Compound & Symmetry & Case & Functional & Remark & Result \\
\hline
Se-Te-Si-Ge glass (24 at.% Te, 22 at.% Si and 9 at.% Ge, balance Se) & - & - & ML-r2SCAN+D3 & a learned potential made the glass & E$_{form}$ -0.21 eV/atom \\
tetragonal ordered Ge$_{0.25}$Sn$_{0.75}$(110) slab & P$\bar{4}$m2, #115 & - & ML-r2SCAN & - & surface energy per unit area 0.72 J/m^2 \\
TiIr$_3$/β-Ga$_2$O$_3$(001) stack & - & - & ML-r2SCAN with HSE06 band edges & this method failed a lab check & Schottky barrier height for electrons 0.36 eV \\
cubic K$_3$SbTe$_3$(100) slab & P2$_1$3, #198 & from the bulk band edges & ML-HSE06 & - & valence band maximum below the vacuum level 4.63 eV \\
ScSbTe3 & P2/m & Te migration by the vacancy mechanism, charge: -2, path: the easiest & ML-r2SCAN+rVV10 on a learned potential's paths & - & migration barrier 1.33 eV \\
In0.25Al0.0625Ga0.6875As/In0.6875Ga0.3125P on GaAs(001) & - & - & ML-HSE06 with spin–orbit coupling & this method failed a lab check & conduction band discontinuity ΔE$_c$ (positive if higher in the second layer) 0.15 eV \\
P6/mmm LaCu2(0001) on I41/amd YSi2(001) & - & - & ML-r2SCAN+rVV10 & this method failed a lab check & W$_{sep}$ 2.79 J/m^2 \\
CaSnO$_3$/Ca$_{0.5}$Ba$_{0.5}$SnO$_3$, (001) orientation, at the in-plane lattice constant of KTa$_{0.75}$Nb$_{0.25}$O$_3$ & - & - & an ML model of a dielectric-dependent hybrid with spin–orbit coupling & this method failed a lab check & valence band discontinuity ΔE$_v$ (positive if higher in the first layer) -0.07 eV \\